Estimates, from a fitted model

For each compound: ML-estimated energy of formation [eV per atom]; ML-estimated thermal conductivity [W/m·K]; ML-estimated polycrystalline Young's modulus [GPa]; ML-estimated bulk modulus K [gigapascals]; ML-estimated volume per atom V₀ [Å³]
RbBaF3 (Pm-3m) -3.63, 1.85, 45.5, 38.1, 22.0
SBr₄O -0.36, 0.98, 10.8, 7.6, 29.9
cubic La₆Ag₂₃ (Fm-3m) -0.20, 25.1, 59, 75, 21.1
CsK₂InCl₆ -1.96, 0.73, 19.7, 15.6, 30.9
BrHg2 -0.34, 0.63, 21.6, 21.7, 29.1
Ni(AlH₄)₂ -0.02, 9.8, 66, 34.2, 9.12
TlCu₃Se₂ -0.22, 0.54, 35.9, 43.0, 19.68
Nb₂B₃ -0.80, 83, 520, 277, 10.09
Cu₁₀Au₇ -0.06, 185, 106, 156, 14.04
Pb₃SO₅ -1.33, 1.35, 36.7, 32.2, 17.50
Y₅Pb₂.₉₅Mg₀.₀₅ -0.66, 1.36, 94, 60, 28.7
Mn4P2O9 -2.42, 2.92, 106, 108, 11.81
Li₁₆.₄₂Ge₃.₈As₀.₂ -0.35, 2.96, 51, 28.3, 16.04
CuSb₂Se₄ -0.26, 0.84, 33.5, 32.3, 25.4
Cs₄InSbI₁₂ -1.04, 0.260, 14.0, 11.0, 45.8
Rb₂PtCl₄ -1.58, 0.91, 18.2, 13.4, 31.9
SrInPO5 -2.75, 2.53, 121, 97, 13.04
SrSb8O14 -1.69, 1.64, 58, 40.2, 16.74
Sc₃Y₁₃O₂₄ -3.95, 7.8, 186, 155, 14.26
CuI₂ -0.23, 1.48, 22.9, 17.6, 32.1
AgCu₂Se₂ -0.16, 2.61, 48.4, 66, 18.93
ZnCu₂P₂ -0.21, 19.2, 111, 96, 14.99
Co₂O₃ -1.27, 17.2, 295, 236, 8.95
HgH 0.18, 9.6, 21.3, 20.7, 16.08